# ML estimates for known or invented materials

ML-r2SCAN+rVV10 with HSE06 band edges run on LaMg3 (100)/MgSiN2 (010) Schottky contact (remark: this method failed a lab check) finished: electron barrier = 2.63 eV